Machine-learning estimates for possibly hypothetical materials:

BaInSe2 (barium indium selenide) (I4mm) by ML-r2SCAN+rVV10 => formation energy -1.42 eV per atom
RbSrTlBr2Cl6 (P21/c) by ML-HSE06 => electronic permittivity 3.24
BaNd2CoS5 (I4/mcm) by ML-r2SCAN => hole mass 1.67 m_e
Fm-3m TbAs(100) on F-43m BAs(110) by ML-r2SCAN+rVV10 (remark: this method failed a lab check) => work of separation 0.70 J/m²
Ti-Bi compound Ti6Bi (I-4m2) by ML-r2SCAN => estimated band gap 0.00 eV
Ra3Mg6Cd2Ag3S6O32 (P-1) by ML-r2SCAN => formation energy -2.05 eV per atom
As23Te66Se11 glass by ML-r2SCAN+D3 (remark: a learned potential made the glass) => estimated gap without tail states 0.98 eV
InGaAs2 channel with an a-Hf0.6Zr0.4O1.71N0.19 dielectric by ML-r2SCAN with hybrid band edges (remark: a learned potential made the glass; this method failed a lab check) => electron barrier 2.36 eV
GeSi7C8 (Pmm2) by ML-r2SCAN => hole mass 0.71 m_e
PdSi2 (palladium silicide) (I4/mmm), (101) facet by ML-r2SCAN => surface energy 0.76 J/m²
amorphous Si45B33Te22 oxide by ML-r2SCAN with HSE06's shift (remark: a learned potential made the glass; this method failed a lab check) => estimated Tauc gap 4.36 eV
tetragonal Si3Ge (112) [diamond structure (110)]/cubic SrTiO3 (110) heterojunction by ML-r2SCAN+rVV10 with HSE06 band edges => valence offset (film less substrate) 3.21 eV
monolayer α-In2Se3 (tetrahedral In down) contacted by Pd (100) by ML-r2SCAN+rVV10 => unrelaxed work of separation 1.85 J/m²
BeSnS3 (P-62m), (11-21) surface by ML-r2SCAN+U+rVV10 => ionization energy 6.25 eV
Na-Ca-Fe-W compound Na5Ca2Fe2W2 (R-3m) by ML-PBEsol + SOC => phonon-limited resistivity at 300 K 22.1 μΩ cm
K (110)/B-type pentoxide-type Ta2O5 (110) interface by ML-r2SCAN+rVV10 with HSE06 band edges => electron barrier 0.61 eV
Sr4As2O (I4/mmm), neutral As vacancy, As-rich by ML-r2SCAN+rVV10 => formation energy 4.26 eV
C3H10CdNO7P (Cc) by ML-r2SCAN => shear modulus 14.8 GPa
KBa3Na2I3Br6 (P1) by ML-r2SCAN+rVV10 => electron effective mass 0.51 electron masses
Ni7SbAs8(111) surface (Amm2) by an ML model of the study of adsorption in HSE06+D4 (starting from r2SCAN's structures) => adsorption energy of OH by HSE06+D4 0.13 eV
fcc rhodium metal, Ga as a dilute alloying solute by ML-r2SCAN => heat of solution from its element -1.23 eV
HfIr3 contact to 3C-SiC (001) by ML-r2SCAN with HSE06 band edges (remark: this method failed a lab check) => electron barrier 0.64 eV
In0.375Al0.3125Ga0.3125Sb/In0.5Ga0.5Sb on GaSb(001) by ML-HSE06 + SOC (remark: this method failed a lab check) => hole barrier from the first layer into the second -0.17 eV
cubic LaSe (100)/cubic C (100) by ML-r2SCAN+rVV10 with HSE06 band edges (remark: this method failed a lab check) => electron barrier 4.15 eV